# Estimates from a network trained on simulations for known or invented materials (not first-principles results)

[ML-r2SCAN] Zn4OF6 in P63mc: hole mass = 6.2 m_e
[ML-r2SCAN] Ta5SnHgO14 in P-1: hole mass = 4.0 m_e
[ML-r²SCAN+U] CdFeF₄ in C2/c: hole mass = 22.8 m_e
[ML-r2SCAN] NaLiSnN₂ in Pba2: hole mass = 1.85 m_e
[ML-r²SCAN+rVV10] RaLi₂I₂Cl₂ in P4̄2₁m: hole mass = 2.04 m_e
[ML-r²SCAN+rVV10] Cd₂ZrF₈·6H₂O in C2/c: hole mass = 13.8 m_e
[ML-r2SCAN] AgIn(SeO₄)₂ in R3̄: hole mass = 6.5 m_e
[ML-r2SCAN] K2NaAlCl6 in Fm-3m: hole mass = 2.11 m_e